{"compound": "ZnO(0001)/ScSi interface", "method": "ML-r2SCAN with HSE06 band edges", "remark": "this method failed a lab check", "electron barrier [eV]": -0.59}